Rough figures, taken from calculations and perturbed at random.

Applied to the Sr0.5Pb0.5SnO3/La0.5Y0.5ScO3 heterojunction (substrate: KTaO3(001)), approximate dielectric-dependent hybrid + spin-orbit coupling gives the valence band offset ΔE_v (positive if lower in La0.5Y0.5ScO3) as about 0.35 eV.
Using approximate DFT (r2SCAN), we find that the energy to transfer the dopant from the Al0.5Ga0.5As interior to the interface for the B-on-Al or B-on-Ga substitutional defect at the interface of Al0.5Ga0.5As on (001) GaAs (sheet concentration of 1.56×10¹⁴ atoms/cm²) is about 0.0 eV.
Based on approximate hybrid DFT (HSE06), the relative energy E_rel at the gallium site in the 1st atomic plane of GaAs (main interface site taken as zero) for Zn in place of Ga or In at the interface of In0.25Ga0.75As on GaAs(001) (1.56×10¹⁴ per cm²) is estimated at about 0.06 eV.
If approximate DFT (r2SCAN) is used for a defect pair of Ga incorporated on the Si sublattice and B incorporated on the Si sublattice in zinc-blende Si0.5Ge0.5 (ordered alloy) (remark: B_Si–Ga_Si(-2) can rearrange into a lower defect; B_Si(-1) can rearrange into a lower defect), the resulting binding energy E_b (positive if bound) for B_Si^{-} + Ga_Si^{-} -> (B_Si–Ga_Si)^{2-} is about -0.45 eV.
For C on O's site next to Ca on Zr's site in monoclinic ZrO2 (P21/c), the charge-state transition level (2-/4-) referenced to the VBM at the approximate PBE0 level of theory is about 4.22 eV.
For monolayer TiS3 on a TiN(100) electrode, the unrelaxed work of separation W_sep at the approximate r2SCAN+rVV10 level of theory is about 1.4 J/m2.
For the ZnTe/Zn0.8125Cd0.1875Te heterojunction (substrate: ZnTe(001)), approximate HSE06 + spin-orbit coupling gives the valence band offset ΔE_v (positive if lower in Zn0.8125Cd0.1875Te) as about -0.22 eV.
In the approximate DFT (r2SCAN) description of the crystalline VAlN2/a-Al2O3 interface, interfacial oxygen 2 nm⁻² (remark: a learned potential made the glass), the unrelaxed work of separation is about 3.5 J/m2.
System: a defect pair of S incorporated on the C sublattice and C on the Si site in 4H-SiC (remark: C_Si–S_C can rearrange into a lower defect); functional: approximate hybrid DFT (HSE06); binding energy E_b (positive if bound) for neutral pair from neutral constituents: 2.43 eV.
For a defect pair of a F interstitial and Si incorporated on the Hf sublattice in monoclinic HfO2 (remark: some electrons of Si_Hf–F_i(-3) may be the host's own; Si_Hf–F_i can rearrange into a lower defect), the metastable charge-state transition level (2-/3-) under the CBM expected from approximate hybrid DFT (HSE06) is 0.69 eV.
Using approximate r2SCAN+rVV10 with HSE06 band edges, we find that the conduction band offset ΔE_c (positive if lower in WS2) for the 2D heterostructure GeSe/WS2 is 0.71 eV.
The approximate r2SCAN+rVV10 with HSE06 band edges data give the valence band offset ΔE_v (positive if lower in CsAgO) for the Bi2Te2Se(0001)/CsAgO(110) heterointerface as about 0.03 eV.
The approximate hybrid DFT (HSE06) prediction for the ΔE_seg (bulk Si → interface) of Al in place of Ge or Si at the interface of Ge on Si(110) (1.59×10¹⁴ per cm²) is -0.57 eV.
Entry for the Cu Σ11(113) GB in a 2× supercell with a loose-site vacancy and S substituting for Cu at the tight site: approximate DFT (r2SCAN) E_seg per defect = -0.4 eV.
The approximate r2SCAN+rVV10 with HSE06 band edges data give the conduction band offset ΔE_c (positive if lower in LaYO3) for the XeF4(10-2)/LaYO3(100) heterointerface as about -3.37 eV.
The unrelaxed work of separation for the Nb3Sb/a-ZrO2 interface (remark: a learned potential made the glass), according to approximate DFT (r2SCAN), is about 1.39 J/m2.
With exchange and correlation described by approximate r2SCAN+rVV10 with HSE06 band edges, the conduction band offset ΔE_c (positive if lower in LaVO4) for the YI3(0001)/LaVO4(001) heterointerface is -0.07 eV.
